Estimated by a model fitted to DFT

estimated HSE06 hybrid DFT run on rhombohedral perovskite lanthanum aluminate, defect pair of strontium substituting for lanthanum and the cobalt interstitial finished: binding energy (positive if they attract) (Sr_La(-1) + Co_i(-1) → Sr_La–Co_i(-2)) = 0.07 eV
ML-predicted HSE06 hybrid DFT run on In2O3 [Ia-3], As migration by the vacancy mechanism, bixbyite, on O's site, paired with a vacancy of O, charge +1 finished: migration barrier = 2.54 eV
surrogate HSE06 hybrid DFT run on β-silicon nitride, defect pair of tin substituting for silicon and a missing nitrogen atom finished: binding energy (positive if they attract) (Sn_Si(-2) + v_N(-1) → Sn_Si–v_N(-3)) = 1.64 eV
ML-r2SCAN meta-GGA run on C [Fd-3m], Zn migration by the vacancy mechanism, diamond-cubic, on C's site, paired with a vacancy of C, charge 0 finished: migration barrier = 8.96 eV